Values estimated by a neural network (not simulated directly)

RuRh$_{3}$Mg$_{2}$ (P4/mmm)
functional: ML-r2SCAN meta-GGA
Drude plasma energy ħΩ_p: 5.39 eV

YCo$_{3}$Ga$_{2}$ (P4)
functional: ML-r2SCAN meta-GGA
Drude plasma energy ħΩ_p: 2.21 eV

HgZnSe$_{2}$ (R3m)
functional: ML-r2SCAN meta-GGA
Drude plasma energy ħΩ_p: 1.16 eV

Ta$_{2}$V$_{2}$CrGa (P1)
functional: ML-r2SCAN meta-GGA
Drude plasma energy ħΩ_p: 2.09 eV

Pu5Pb4 (P63/mcm)
functional: ML-r2SCAN meta-GGA
Drude plasma energy ħΩ_p: 1.70 eV

Mg2NiPtO6 (P21/c)
functional: ML-r2SCAN+U
Drude plasma energy ħΩ_p: 1.17 eV

Ba$_{6}$PtCu (R$\bar{3}$)
functional: ML-r2SCAN meta-GGA
Drude plasma energy ħΩ_p: 1.81 eV

Hf$_{3}$Au (P4$_{2}$/n)
functional: ML-r2SCAN, from the Fermi surface
⟨ħω_p⟩: 1.98 eV